crystal & symmetry & method & result \\
\hline
Ag₂Sr₅O₂ & C2/m & ML-r2SCAN+rVV10 & interband contribution to ε2 at 0.5 eV 35.5 \\
Co₄ErB & P6/mmm & ML-DFT (r2SCAN) & elastic modulus 209 GPa \\